Estimates, from a fitted model

ML-estimated band gap [eV]:
Zr0.44Ti0.56S3 is 1.35
GaLuS3 is 2.96
Fm-3m Ge0.9956Se0.3O0.7 is 1.64
Ca5Lu6B4S20 is 2.95
AlCsGe5O12 is 5.02
PbSr2N2 is 0.62
AgRhMo2O8 is 1.70
Cs2Sn0.9In0.1I5.91 is 1.21
Cr3Ga4S10 is 2.08
orthorhombic CsPbBr2.2Cl0.8 (Pnma, #62) is 2.46
OsGe2 is 0.38
orthorhombic Bi3RbO5 (Pnma, #62) is 2.75
Ge2Sb2S4Se is 1.51
Li0.99Na0.01PCuO4 is 3.27
Mg0.96Zn0.04Cl2 is 7.41
Li2TeMo2O10 is 3.23